Surrogate-model predictions

Crystal, Symmetry, Case, Method, Remark, Result
ordered Hf₀.₅Zr₀.₅O₂, No. 7, "Li_Zr–N_O center, long-range-ordered alloy", ML-HSE06, shallow levels aren't counted, double donor level (1+/2+) above E_v 1.76 eV
InGaZnO₄ (indium gallium zinc oxide), No. 10, "Ca_In–Fe_In center, long-range-ordered alloy", surrogate HSE06, shallow levels aren't counted, donor level (0/1+) above E_v 0.37 eV
cubic Sc2O3, Ia-3, Ga on O's site next to interstitial Mn, ML-HSE06, shallow levels aren't counted, double acceptor level (2-/1-) above E_v 4.75 eV
monoclinic HfO₂, -, Al_Hf–Mnᵢ center, ML-HSE06, shallow levels aren't counted, donor level (0/1+) above E_v 3.11 eV
rutile GeO2, P42/mnm, Nb on Ge's site next to interstitial Li, estimated HSE06, shallow levels aren't counted, transition level (0/2+) above E_v 3.72 eV
beta-N₄Si₃, No. 176, Ti_Si–Ti_Si center, ML-predicted HSE06, shallow levels aren't counted, double acceptor level (2-/1-) above E_v 4.19 eV
sinoite (N₂OSi₂), -, pair made of antisite N on the O sublattice and a vanadium interstitial defect, ML-predicted HSE06, shallow levels aren't counted, double acceptor level (2-/1-) above E_v 6.18 eV
theta-Al₂O₃, -, Na_Al–Zr_Al center, surrogate HSE06, shallow levels aren't counted, donor level (0/1+) above E_v 0.83 eV
alpha-quartz SiO2, P3221, Zn on Si's site next to a vacancy of Si, ML-predicted HSE06, shallow levels aren't counted, double acceptor level (2-/1-) above E_v 3.35 eV
CdTe (cadmium telluride), -, Ag_Cd–Fᵢ center, ML-predicted HSE06, shallow levels aren't counted, double acceptor level (2-/1-) above E_v 0.6 eV
Si, -, Feᵢ–Naᵢ center, ML-HSE06, shallow levels aren't counted, double donor level (1+/2+) above E_v 0.33 eV
tetragonal SrTiO3, I4/mcm, C on Ti's site next to Sn on Sr's site, ML-HSE06, shallow levels aren't counted, transition level (0/2+) above E_v 2.63 eV
bixbyite In2O3, Ia-3, vacancy of O next to interstitial Na, ML-predicted HSE06, shallow levels aren't counted, triple donor level (2+/3+) above E_v 2.23 eV
GaN (gallium nitride), -, Ba_Ga–Be_Ga center, estimated HSE06, shallow levels aren't counted, donor level (0/1+) above E_v 0.39 eV
rhombohedral AlLaO₃, No. 167, Re_La–Liᵢ center, ML-estimated HSE06, shallow levels aren't counted, double donor level (1+/2+) above E_v 3.5 eV
hexagonal La₂O₃, -, Cd_La–Niᵢ center, ML-estimated HSE06, shallow levels aren't counted, triple donor level (2+/3+) above E_v 0.36 eV